| Crystal | Symmetry | Case | Method | Remark | (+1/0) CTL above the VBM [eV] |
|---|---|---|---|---|---|
| K6Cs3GaSb4 | P63/mmc | Si_Ga center | ML-HSE06 | further charges may be stable | 0.99 |
| Ag2MgSnSe4 | I-4 | Sn_Mg center | ML-HSE06 | further charges may be stable | 0.93 |
| Ga7YAs8 | F-43m | interstitial As | ML-r2SCAN with HSE06 band edges | further charges may be stable | 0.51 |
| Mg3BeZn4Te8 | P21212 | Al_Zn center | ML-r2SCAN+rVV10 with HSE06 band edges | further charges may be stable | 2.44 |
| TaRuAs | F-43m | C_As center | ML-r2SCAN with HSE06 band edges | further charges may be stable | 0.35 |
| In2S3 | I41/amd | Br_S center | ML-HSE06 | further charges may be stable | 1.86 |
| NaVO2F2 | P21 | Mg_Na center | ML-r2SCAN with HSE06 band edges | further charges may be stable | 2.72 |
| B2O3 | Pccn | Cl_O center | ML-r2SCAN with HSE06 band edges | further charges may be stable | 6.59 |
| ScGe3N5 | P21 | Te on N's site | ML-DD-RSH-CAM | further charges may be stable | 3.48 |
| TiO2 | Fd-3m | Er_Ti center | ML-r2SCAN with HSE06 band edges | further charges may be stable; 4f levels left out | 0.71 |
| ZnFe2S4 | I-42m | Fe_i center | ML-r2SCAN+rVV10 with HSE06 band edges | further charges may be stable | 1.91 |
| AgCd2AlSe4 | I-42m | Al_Cd center | ML-HSE06 | further charges may be stable | 1.85 |